Estimated by a model fitted to DFT

Q: What does ML-r2SCAN+rVV10 give for the A15 Nb3Au(100)/normal spinel MgIn2S4(100) interface (remark: this method failed a lab check: work of separation)?
A: The W_sep is 2.87 J/m^2.

Q: What does ML-r2SCAN+rVV10 give for the cubic HfW2(110)/cubic ZrMo2(110) interface?
A: The W_sep is 6.88 J/m^2.

Q: What does ML-r2SCAN+rVV10 give for the orthorhombic Ag3Sn(100)/cubic MgAu(111) interface?
A: The W_sep is 1.73 J/m^2.

Task: estimate the ML-r2SCAN+rVV10 result for Fm-3m Co(100) on Pm-3m VIr3(100).
Answer: W_sep 5.38 J/m^2